Q: What does ML-r2SCAN meta-GGA give for non-crystalline 76.6GeO2-17BaO-6.4In2O3 (mol%) (remark: a learned potential made the glass)?
A: The static dielectric constant is 9.3.

Task: estimate the ML-r2SCAN+rVV10 with HSE06 band edges result for the I4/mmm Na2HgO2(001)/P-43m Cu3NbS4(100) heterojunction.
Answer: valence offset (film less substrate) 0.11 eV

Task: estimate the ML-r2SCAN+rVV10 result for bilayer As2S3 (remark: this method failed a lab check).
Answer: work of separation 0.261 J/m²

Q: What does ML-optB86b-vdW give for As2 Ba1 Be2 O8 [P-3m1]?
A: The predicted band gap is 4.00 eV.

Q: What does ML-r2SCAN+rVV10 give for Pd2 S2 Sc2 Se1 Si1 [Pm]?
A: The shear modulus is 42.3 GPa.

Task: estimate the ML-HSE06 + SOC result for In0.6875Ga0.3125As/GaAs0.875Sb0.125 on GaAs(001) (remark: this method failed a lab check).
Answer: hole barrier from the first layer into the second 0.04 eV

Task: estimate the ML-HSE06 + SOC result for GaSb/CdSe, strained to GaSb (001) (remark: this method failed a lab check).
Answer: electron barrier from the first layer into the second -0.64 eV

Q: What does ML-r2SCAN+U give for Li5 Mn8 N12 O16 P2 Si4 [P-1] (remark: without LO-TO splitting)?
A: The top optical phonon is 1246 cm-1.